# A fitted model's guesses for materials that may not exist (not first-principles results)

With ML-DFT (r2SCAN), we obtain for intermetallic CuRe₆AgIr₄ [P6̄m2] a B_0 of 320 GPa.
Calculations on NaLaCu2P3O12 [R3] with ML-r2SCAN+U (remark: without LO-TO splitting) yield a highest-frequency Γ mode without LO–TO splitting of 1135 cm^-1.
With ML-hybrid DFT (HSE06), we obtain for Ba₂Sb₂O₇ [Pc] an estimated E_gap of 2.89 eV.
With ML-DFT (r2SCAN), we obtain for the (0001) facet of lutetium tungsten oxide Lu₆WO₁₂ [R3̄] (from the bulk band edges) an ionization potential of 6.36 eV.
Calculations on MgPtO3 [Cmcm] with ML-r2SCAN, quasi-harmonic to first order yield an average linear CTE at room temperature (r2SCAN) of 9.0 ppm/°C.
With ML-r2SCAN+rVV10, we obtain for glassy 37.9Sc₂O₃–62.1PbO (mol%) (remark: a learned potential made the glass) an energy of formation ΔE_f of -2.68 eV atom⁻¹.
Calculations on the Tl(0001)–PtSe₂ monolayer interface with ML-r2SCAN+rVV10 yield an unrelaxed separation energy per unit area of 0.59 J/m².
With ML-DFT (r2SCAN), we obtain for amorphous SiO₂/HfO₂ with a dipole layer of Tl oxide (remark: a learned potential made the glass; this method failed a lab check; the HfO2 is largely crystalline) a V_th shift of -1.157 V.
Calculations on the V-terminated cubic perovskite-structured SrVO₃(001)–Al(111) interface with ML-r2SCAN+rVV10 (remark: this method failed a lab check) yield a W_sep of 1.79 J/m².
Calculations on the (201) intermetallic LaY₂Pd surface [Pnma] with ML-DFT (PBEsol) yield a work function of 3.16 eV.
With ML-hybrid DFT (HSE06), we obtain for a V_Mg center in barium magnesium phosphide Ba₂MgP₂ [Cmc2₁] (remark: further charges may be stable) a transition level ε(0/−) measured from the VBM of 0.37 eV.
Calculations on the aluminum iodide AlI₃ [P4₃32] (temperature: 300) with ML-DFT (r2SCAN) yield an average LTC at room temperature excluding isotope scattering, from r2SCAN Boltzmann transport calculations of 0.37 W/(m K).
Calculations on a neutral Ag vacancy in AgIn3N2Te2 [P-4m2] (Ag-rich) with ML-r2SCAN+rVV10 yield a ΔE_f of 0.19 eV.
With ML-DFT (r2SCAN), we obtain for NZr₃O₆ [Cmm2] a heat of formation of -3.07 eV atom⁻¹.
With ML-DFT (r2SCAN), we obtain for a V_Nb[0] center in Nb₄Sc₄Ba₇RbO₂₄ [P4̄m2] (Nb-rich) a ΔE_f of 13.92 eV.
With ML-DFT (r2SCAN), we obtain for the (120) NaOH·4H₂O surface [P2₁2₁2₁] an ionization potential of 5.91 eV.